Task: estimate the ML-r²SCAN result for griceite (lithium fluoride).
Answer: shear modulus 48.9 GPa

Q: What does ML-r2SCAN+rVV10 with HSE06 band edges give for the Cr(110)/ilmenite-structured MgTiO$_{3}$(0001) interface?
A: The electron barrier is 0.70 eV.